ML-DFT (r2SCAN) gives V2S3 (space group P21/m) a compressional wave velocity of 6.00 km s⁻¹.
ML-r2SCAN+rVV10 predicts that SrY6S8 (space group Fm-3m) has a compressional wave velocity of 5.98 km s⁻¹.
ML-DFT (r2SCAN) gives Sr2RuPt3Si4 (space group P-4m2) a compressional wave velocity of 4.89 km s⁻¹.
ML-DFT (r2SCAN) predicts that CuMn3Sn2Se8 (space group R3m) has a compressional wave velocity of 3.90 km s⁻¹.